Properties predicted by machine learning for materials that may not exist:

With ML-DD-RSH-CAM, we obtain for antisite Hf on the In sublattice (Hf_In) in orthorhombic HfInCuS4 (#74) (remark: further charges may be stable) a transition level above valence band (+1/0) of 1.53 eV.
With ML-r2SCAN with HSE06 band edges, we obtain for Li on the Mg site (Li_Mg) in orthorhombic MgBaO2 (#63) (remark: further charges may be stable) a transition level above valence band (+1/0) of 0.47 eV.